Surrogate-model predictions

Calculations on lanthanum tantalate (001) covered by Y3Ge4(001) with ML-predicted r2SCAN+rVV10 (remark: this method failed a lab check: work of separation) yield a work of separation of 1.26 J/m².
Calculations on platinum(001) on top of hafnium oxide (100) (polar orthorhombic hafnia structure) with ML-predicted r2SCAN+rVV10 (remark: this method failed a lab check: a work of adhesion's change between two substrates) yield a work of separation of 1.48 J/m².
With ML-predicted r2SCAN+rVV10, we obtain for Pm-3n Mo3Ga(110) on P4/nmm ZrS(001) a work of separation of 2.15 J/m².
Calculations on CoGa(111) covered by tantalum nitride (10-10) [P-62m] with ML-predicted r2SCAN+rVV10 yield a work of separation of 4.13 J/m².